Neural-network predictions for real and hypothetical materials.

At the ML-r²SCAN+U level, Mg<sub>14</sub>O<sub>16</sub>VZn in P4/mmm shows a largest spin magnetic moment in an atom-centered sphere of 2.22 μ_B.
According to ML-r2SCAN meta-GGA, FeGe<sub>2</sub>S in Pmc2<sub>1</sub> has a largest spin magnetic moment in an atom-centered sphere of 2.11 μ_B.
According to ML-r2SCAN meta-GGA, Sr3FeC4 in C2/m has a largest spin magnetic moment in an atom-centered sphere of 1.60 μ_B.
At the ML-r2SCAN meta-GGA level, Cr<sub>4</sub>Mn<sub>2</sub>Nb<sub>3</sub>Pt<sub>24</sub> in Pc shows a largest spin magnetic moment in an atom-centered sphere of 3.93 μ_B.
At the ML-r2SCAN meta-GGA level, tetragonal CrIrMg₆ in P4/mmm shows a largest spin magnetic moment in an atom-centered sphere of 3.62 μ_B.
At the ML-r2SCAN meta-GGA level, LiBa3OsO6 in R-3c shows a largest spin magnetic moment in an atom-centered sphere of 1.35 μ_B.
According to ML-r2SCAN meta-GGA, Co<sub>4</sub>O<sub>13</sub>Ta<sub>2</sub>V<sub>2</sub> in Cmcm has a largest spin magnetic moment in an atom-centered sphere of 2.55 μ_B.
At the ML-r2SCAN meta-GGA level, Ga<sub>2</sub>MnPd<sub>3</sub> in Cmmm shows a largest spin magnetic moment in an atom-centered sphere of 4.13 μ_B.
According to ML-r2SCAN meta-GGA, FeIn<sub>2</sub>Ru<sub>4</sub>Zn in P4/mmm has a largest spin magnetic moment in an atom-centered sphere of 3.21 μ_B.
According to ML-r2SCAN meta-GGA, Fe7Al8 in C2/m has a largest spin magnetic moment in an atom-centered sphere of 2.56 μ_B.
At the ML-r²SCAN+U level, BiCr<sub>4</sub>Cu<sub>3</sub>O<sub>12</sub> in Im-3 shows a largest spin magnetic moment in an atom-centered sphere of 2.13 μ_B.
According to ML-r²SCAN+U, GaGeMoSe<sub>6</sub> in P4<sub>2</sub>nm has a largest spin magnetic moment in an atom-centered sphere of 0.88 μ_B.